Approximate values from a learned model (not calculations):

Within ML-DFT-r2SCAN, Au1 Ce1 Sn1 in P63/mmc, #194 is found to have an elastic constant (C33) of 74 GPa.
Within ML-DFT-r2SCAN, Ag1 In1 Zn2 in Cm, #8 is found to have an elastic constant (C33) of 99 GPa.